Machine-learning estimates, not calculations

With ML-r2SCAN+rVV10, we obtain for Cd(0001) on Zr-ended ZrB2(0001) (aluminium diboride structure) (remark: this method has passed no lab check, and failed one on pairs that react) a work of separation of 2.79 J/m².
Calculations on Fd-3m LaRh2(111) on Pnma GdGaO3(110) with ML-r2SCAN+rVV10 (remark: this method failed a lab check: work of separation) yield a work of separation of 2.54 J/m².
With ML-r2SCAN+rVV10, we obtain for NdSb(100) grown on Ti4O5(001) a work of separation of 1.52 J/m².
Calculations on Pnnm FeAs2(010) on R-3m Sr3P2O8(01-12) with ML-r2SCAN+rVV10 yield a work of separation of 0.49 J/m².
With ML-r2SCAN+rVV10, we obtain for CaTe(100) grown on SrCaSn(100) a work of separation of 0.51 J/m².
Calculations on ThN(100) grown on Ta5N6(0001) with ML-r2SCAN+rVV10 yield a work of separation of 2.19 J/m².
With ML-r2SCAN+rVV10, we obtain for CuInSe2(101) grown on ErNiSb(110) a work of separation of 1.42 J/m².
Calculations on P4/mmm FeNi(001) on Fd-3m LaRu2(110) with ML-r2SCAN+rVV10 yield a work of separation of 3.96 J/m².
With ML-r2SCAN+rVV10, we obtain for Bi(0001) grown on K2PtCl6(111) (remark: this method failed a lab check: work of separation) a work of separation of 0.32 J/m².
Calculations on Pt2Si(112) grown on IrO2(110) with ML-r2SCAN+rVV10 yield a work of separation of 2.07 J/m².
With ML-r2SCAN+rVV10, we obtain for Fd-3m ZnRh2O4(110) on F-43m ZnTe(110) a work of separation of 1.58 J/m².
Calculations on Ta2GaC(0001) grown on Li3Sb(111) with ML-r2SCAN+rVV10 (remark: this method failed a lab check: work of separation) yield a work of separation of 1.73 J/m².